Machine-learning estimates, not calculations

## LiAlSi(100) deposited on KYS$_{2}$(10-14)
surrogate r2SCAN+rVV10 results
separation work: 1.2 J/m²

## Si$_{3}$N$_{4}$(0001) (α-silicon nitride type)–Cu(001) interface
surrogate r2SCAN+rVV10 results
remark: this method failed its lab check
ideal work of separation (W$_{sep}$): 1.9 J/m²

## P213 PdGa(110) on Im-3m Ta(110)
surrogate r2SCAN+rVV10 results
separation work: 3.8 J/m²

## Pm-3m FeCo(110) on Pnna BiTaO4(010)
surrogate r2SCAN+rVV10 results
remark: this method failed a lab check: work of separation
separation work: 0.6 J/m²